# Surrogate-model predictions for known or invented materials

When In2GaAlP4 (Pc) is calculated with ML-r2SCAN+rVV10, quasi-harmonic to first order, the αV/3 at room temperature (r2SCAN) is 5 10⁻⁶/K.
We ran ML-r2SCAN, quasi-harmonic to first order on Sr2Y2Se5 (C2/m, no. 12) and found that its αV/3 at room temperature (r2SCAN) is 12 10⁻⁶/K.
When 2H delafossite cuprous chromite is calculated with ML-r²SCAN, the orientation-averaged linear expansion coefficient α(300 K) is 5 10⁻⁶/K.
We ran ML-r2SCAN, quasi-harmonic to first order on Hf2Al4C5 (R-3m, no. 166) and found that its αV/3 at room temperature (r2SCAN) is 6 10⁻⁶/K.
We ran ML-r²SCAN on Ba3PbV4O14 (P-1, no. 2) and found that its orientation-averaged linear expansion coefficient α(300 K) is 12 10⁻⁶/K.
We ran ML-r²SCAN on Na16SrPa7Bi8O48 (P-1, no. 2) and found that its orientation-averaged linear expansion coefficient α(300 K) is 12 10⁻⁶/K.
When FeNi2 (P4/mmm) is calculated with ML-r²SCAN, the orientation-averaged linear expansion coefficient α(300 K) is 11 10⁻⁶/K.
We ran ML-r²SCAN on AlZn3P6C2 (P4132) and found that its orientation-averaged linear expansion coefficient α(300 K) is 6 10⁻⁶/K.
We ran ML-r2SCAN, quasi-harmonic to first order on ScTi3Cr4C4 (P21/c, no. 14) and found that its αV/3 at room temperature (r2SCAN) is 6 10⁻⁶/K.
We ran ML-r²SCAN on chromium tetraboride (Pnnm, no. 58) and found that its orientation-averaged linear expansion coefficient α(300 K) is 5 10⁻⁶/K.
We ran ML-r²SCAN on BaMnAlIn2O8 (P1, no. 1) and found that its orientation-averaged linear expansion coefficient α(300 K) is 8 10⁻⁶/K.
We ran ML-r2SCAN, quasi-harmonic to first order on W2GaC (Pbca, no. 61) and found that its αV/3 at room temperature (r2SCAN) is 7 10⁻⁶/K.